Surrogate-model predictions

[estimated r2SCAN+rVV10] InN(11-20) on top of BaPdS2(110): work of separation W_sep = 1 J/m²
[estimated r2SCAN+rVV10] TiGe2(010) on top of AuSn(0001): work of separation W_sep = 2 J/m²
[estimated r2SCAN+rVV10] YNi2(111) on top of GdAlO3(110) (remark: this method failed a lab check: work of separation): work of separation W_sep = 2.6 J/m²
[estimated r2SCAN+rVV10] Cu(100) on top of GaSb(110) (remark: this method failed a lab check: work of separation): work of separation W_sep = 1.6 J/m²
[estimated r2SCAN+rVV10] Ir(100) on top of CuAlTe2(001) (remark: this method failed a lab check: work of separation): work of separation W_sep = 3.3 J/m²
[estimated r2SCAN+rVV10] LaGaO3(100) on top of Mg2Si(110): work of separation W_sep = 1.6 J/m²
[estimated r2SCAN+rVV10] YSb(100) on top of PtGe2(010): work of separation W_sep = 1.2 J/m²
[estimated r2SCAN+rVV10] Ni3C(11-23) on top of As(0001): work of separation W_sep = 1.8 J/m²
[estimated r2SCAN+rVV10] NbRu(101) on top of TlInSe2(100) (remark: this method failed a lab check: work of separation): work of separation W_sep = 1.9 J/m²
[estimated r2SCAN+rVV10] Tb(10-11) on top of Nb5B6(010): work of separation W_sep = 3.5 J/m²
[estimated r2SCAN+rVV10] CaTi2O4(010) on top of Rb2PtS2(011) (remark: this method failed a lab check: work of separation): work of separation W_sep = 0.9 J/m²
[estimated r2SCAN+rVV10] NiSi2(111) on top of Ca2SnO4(010) (remark: this method failed a lab check: work of separation): work of separation W_sep = 2.1 J/m²
[estimated r2SCAN+rVV10] P63/mcm Y5Si3(0001) on P-62m CaAgP(10-10) (remark: this method failed a lab check: work of separation): work of separation W_sep = 2.4 J/m²
[estimated r2SCAN+rVV10] MgTiO3(10−14)–Cu(111) interface (remark: this method failed a lab check: a work of adhesion's change between two substrates): work of separation W_sep = 0.9 J/m²
[estimated r2SCAN+rVV10] Pd3B(001) on top of MoC(11-20): work of separation W_sep = 3.4 J/m²
[estimated r2SCAN+rVV10] Pt2Si(101) on top of Na2Te(110) (remark: this method failed a lab check: work of separation): work of separation W_sep = 1.1 J/m²
[estimated r2SCAN+rVV10] BaNbO3(110) on top of HfTe3(001): work of separation W_sep = 1.1 J/m²
[estimated r2SCAN+rVV10] ZrSi2(001) on top of LaN(100) (remark: this method failed a lab check: work of separation): work of separation W_sep = 1.6 J/m²
[estimated r2SCAN+rVV10] P63/mmc Ti3AlC2(0001) on P63/mmc WS2(0001) (remark: this method failed a lab check: work of separation): work of separation W_sep = 2.4 J/m²
[estimated r2SCAN+rVV10] ZrSi2(001) on top of Bi2Te2S(0001) (remark: this method failed a lab check: work of separation): work of separation W_sep = 0.5 J/m²
[estimated r2SCAN+rVV10] V3Si(100) on top of ThSe(100): work of separation W_sep = 2.1 J/m²
[estimated r2SCAN+rVV10] P-62m Pt2Ge(10-11) on Im-3m Ta(100): work of separation W_sep = 5.4 J/m²
[estimated r2SCAN+rVV10] P4/mmm TiAl(001) on P63/mmc MgMoN2(10-12) (remark: this method failed a lab check: work of separation): work of separation W_sep = 5.3 J/m²
[estimated r2SCAN+rVV10] TmAu(111) on top of PdAs2(111): work of separation W_sep = 3.1 J/m²
[estimated r2SCAN+rVV10] HoS(100) on top of NiSb2(010): work of separation W_sep = 1.2 J/m²
[estimated r2SCAN+rVV10] Au(111) on top of YCuO2(10-10) (remark: this method failed a lab check: work of separation): work of separation W_sep = 1 J/m²
[estimated r2SCAN+rVV10] Ag(111) on top of Si2N2O(010) (remark: this method failed a lab check: work of separation): work of separation W_sep = 1.2 J/m²
[estimated r2SCAN+rVV10] CuAu3(110) on top of XeF4(10-2) (remark: this method failed a lab check: work of separation): work of separation W_sep = 2 J/m²
[estimated r2SCAN+rVV10] Pm-3m TiIr3(110) on R-3m RbTmS2(0001) (remark: this method failed a lab check: work of separation): work of separation W_sep = 0.5 J/m²
[estimated r2SCAN+rVV10] monoclinic MoO2(10-1) on top of Ca2SnO4(010) (remark: this method failed a lab check: work of separation): work of separation W_sep = 1.4 J/m²
[estimated r2SCAN+rVV10] MoSi2(101) on top of BaCu2Se2(001) (remark: this method failed a lab check: work of separation): work of separation W_sep = 2.2 J/m²
[estimated r2SCAN+rVV10] TaSi2(10-10) on top of Sc2Te3(001) (remark: this method failed a lab check: work of separation): work of separation W_sep = 1.3 J/m²